# Values estimated by a neural network for materials that may not exist (not calculations)

[ML-DFT-r2SCAN] amorphous SiO2 with a Rh3Mo metal gate (remark: a learned potential made the glass; this method failed a lab check): effective work function = 4.45 eV